Estimated by a model fitted to DFT

When the complex formed by a silicon antisite on the hafnium site and barium incorporated on the hafnium sublattice in hafnon (HfSiO₄) is calculated with ML-estimated HSE06 (remark: shallow levels aren't counted), the (+/0) level's depth below the conduction band minimum is 6.62 eV.
When the complex formed by a nickel interstitial and an iron interstitial in α-Al₂O₃ is calculated with ML-HSE06 (remark: shallow levels aren't counted), the (4+/3+) level's depth below the conduction band minimum is 5.96 eV.
When the complex formed by a fluorine interstitial and chlorine incorporated on the oxygen sublattice in monoclinic Ga₂O₃ is calculated with surrogate HSE06 (remark: shallow levels aren't counted), the (2+/+) level's depth below the conduction band minimum is 3.84 eV.
When the complex formed by a vacant oxygen site and sulfur incorporated on the oxygen sublattice in monoclinic ZrO₂ is calculated with ML-HSE06 (remark: shallow levels aren't counted), the (2+/+) level's depth below the conduction band minimum is 1.07 eV.
When the complex formed by nitrogen incorporated on the phosphorus sublattice and barium incorporated on the indium sublattice in InP is calculated with ML-predicted HSE06 (remark: shallow levels aren't counted), the (0/-) level's depth below the conduction band minimum is 1.06 eV.
We ran ML-predicted HSE06 on the complex formed by a manganese interstitial and a chlorine interstitial in Si (remark: shallow levels aren't counted) and found that its (+/0) level's depth below the conduction band minimum is 0.39 eV.
When the complex formed by a manganese interstitial and sulfur incorporated on the oxygen sublattice in hexagonal La₂O₃ (space group P3̄m1) is calculated with ML-predicted HSE06 (remark: shallow levels aren't counted), the (3+/2+) level's depth below the conduction band minimum is 3.1 eV.
When the complex formed by molybdenum incorporated on the germanium sublattice and hafnium incorporated on the germanium sublattice in quartz-type GeO₂ is calculated with ML-estimated HSE06 (remark: shallow levels aren't counted), the (+/0) level's depth below the conduction band minimum is 2.3 eV.
When the complex formed by a silicon antisite on the carbon site and gold incorporated on the carbon sublattice in 4H-SiC is calculated with ML-estimated HSE06 (remark: shallow levels aren't counted), the (-/2-) level's depth below the conduction band minimum is 0.44 eV.
We ran ML-estimated HSE06 on Ga on Ce's site next to interstitial K in ceria (CeO2) (space group Fm-3m) (remark: shallow levels aren't counted) and found that its (0/-) level's depth below the conduction band minimum is 0.18 eV.
When Mo on Ga's site next to Y on Ga's site in wurtzite GaN (space group P63mc) is calculated with estimated HSE06 (remark: shallow levels aren't counted), the (3+/2+) level's depth below the conduction band minimum is 2.39 eV.
When the complex formed by nickel incorporated on the zinc sublattice and beryllium incorporated on the zinc sublattice in ZnO is calculated with ML-predicted HSE06 (remark: shallow levels aren't counted), the (+/0) level's depth below the conduction band minimum is 2.17 eV.